Q: What does ML-HSE06 + SOC give for the junction between AlGaSb (Al content 81.25%) and InPSb (Sb content 43.75%), pseudomorphic on AlAs$_{0.5}$Sb$_{0.5}$(110) (remark: this method failed a lab check)?
A: The electron barrier from the first layer into the second is -0.39 eV.

Task: estimate the ML-r2SCAN meta-GGA result for ZrNi/cadmium telluride (001).
Answer: interface energy 0.23 J/m²

Q: What does ML-HSE06 hybrid DFT give for hexagonal Cs$_{2}$Na$_{2}$Tc$_{2}$O$_{3}$(TaO$_{4}$)$_{2}$ (space group P6$_{3}$/m, hexagonal)?
A: The predicted band gap is 3.03 eV.

Q: What does ML-r2SCAN meta-GGA give for the (11-20) surface of Cu6Zn8Al (space group R-3)?
A: The work function is 4.50 eV.

Task: estimate the ML-r2SCAN meta-GGA result for Pd$_{3}$Sn/diamond(110).
Answer: interface energy 4.76 J/m²

Task: estimate the ML-HSE06 hybrid DFT result for Ge–Si–Sb–Se glass (13 at.% Ge, 4 at.% Si, 14 at.% Sb and 69 at.% Se) (remark: a learned potential made the glass).
Answer: predicted gap without tail states 2.18 eV

Task: estimate the ML-r2SCAN with hybrid band edges result for the a-Zn$_{0.6}$Sc$_{0.4}$O$_{1.2}$/monolayer tungsten diselenide interface (remark: a learned potential made the glass; this method failed a lab check).
Answer: electron barrier 0.98 eV

Task: estimate the ML-r2SCAN+rVV10 result for $\mathrm{V_{Y}}$[0] in monoclinic SrY$_{2}$ (space group P2$_{1}$/m, monoclinic) (yttrium-rich environment).
Answer: formation energy 1.47 eV

Task: estimate the ML model of the study of adsorption in HSE06+D4 (starting from r2SCAN's structures) result for the orthorhombic Ca$_{2}$Rh$_{3}$Al$_{5}$ (010) surface (space group Ibam, orthorhombic).
Answer: adsorption energy of F by HSE06+D4 -2.26 eV

Q: What does ML-r2SCAN+rVV10 give for Ga–Te–Se glass (25 at.% Ga, 44 at.% Te and 31 at.% Se) (remark: a learned potential made the glass)?
A: The Young's modulus is 23.6 GPa.

Q: What does ML-r2SCAN+U give for trigonal NiIrF$_{6}$ (space group P$\bar{3}$1c, trigonal)?
A: The mean electron effective mass is 17.7 electron masses.

Task: estimate the ML-r2SCAN meta-GGA result for hexagonal Pt$_{2}$InGa (space group P$\bar{6}$m2, hexagonal).
Answer: formation energy -0.63 eV per atom